Machine-learning estimates for known or invented materials (not simulated directly).

[ML-r2SCAN] Mg2Mo5CuB2 (P4/mbm): worst-axis resistivity scaling figure of merit ρ_0 × λ = 30.5 ×10⁻¹⁶ Ω m²